| Crystal | Method | Remark | Predicted Tauc gap [eV] |
|---|---|---|---|
| amorphous Ge47Al12S41 | ML-r2SCAN with HSE06's shift | a learned potential made the glass; this method failed a lab check | 0.98 |
| a-As₁₅Te₂₂Se₆₃ | ML-r2SCAN with HSE06's shift | a learned potential made the glass; this method failed a lab check | 1.04 |
| a-P₈Te₄₉S₄₃ | ML-r2SCAN with HSE06's shift | a learned potential made the glass; this method failed a lab check | 0.76 |
| a-Mg₄As₁₈Se₅₅S₂₃ | ML-r2SCAN with HSE06's shift | a learned potential made the glass; this method failed a lab check | 1.66 |
| a-(TiO₂)₀.₈₇(GeO₂)₀.₁₃ | ML-r2SCAN with HSE06's shift | a learned potential made the glass; this method failed a lab check | 4.06 |
| a-Ga₁₂Te₇₃Se₁₅ | ML-r2SCAN with HSE06's shift | a learned potential made the glass; this method failed a lab check | 0.62 |
| a-Zn₇S₉₃ | ML-r2SCAN with HSE06's shift | a learned potential made the glass; this method failed a lab check | 2.37 |
| a-(ZrO₂)₀.₅₉₈(SiO₂)₀.₃₁₅(B₂O₃)₀.₀₈₇ | ML-r2SCAN with HSE06's shift | a learned potential made the glass; this method failed a lab check | 5.40 |